Approximate values: calculated results with some random noise added.

Property: association energy (neutral defects, > 0 is attractive); system: In-site Sn adjacent to In-site Mg in ZB InP; approximate HSE value: about 1.6 eV.
Here the association energy (neutral defects, > 0 is attractive) for a vacancy on the S sublattice adjacent to S-site Cl in zinc-blende ZnS (F4̄3m, no. 216) (remark: the host may rearrange around Cl_S–v_S(0)) is given by approximate HSE as about 1.2 eV.
With approximate HSE, the association energy (neutral defects, > 0 is attractive) for Nb on W's site next to interstitial H in 2H-WSe2 (P63/mmc) is about 2.29 eV.
If you need the association energy (neutral defects, > 0 is attractive) for O-site N adjacent to O-site Cl in alpha-Al₂O₃ (R3̄c, no. 167), approximate HSE gives 5.6 eV.
The approximate HSE value of the association energy (neutral defects, > 0 is attractive) for N-site F adjacent to Ga-site Cd in wurtzite GaN (P6₃mc, no. 186) is 3.04 eV.
[approximate HSE] The association energy (neutral defects, > 0 is attractive) for Ga on In's site next to Ti on In's site in bixbyite In2O3 (Ia-3) is about -0.1 eV.
The association energy (neutral defects, > 0 is attractive) obtained with approximate HSE for a vacancy on the Ga sublattice adjacent to Ga-site B in zinc-blende GaAs (remark: B_Ga–v_Ga can rearrange into a lower defect; v_Ga can rearrange into a lower defect) is 0.1 eV.
For a vacancy on the N sublattice adjacent to antisite Si on the N sublattice in β-Si₃N₄ (P6₃/m, no. 176), we find the approximate HSE association energy (neutral defects, > 0 is attractive) to be about 3.18 eV.
